monoclinic Ti6CGe2 (C2/m, #12); ML-DFT (r2SCAN); ω_p 2.65 eV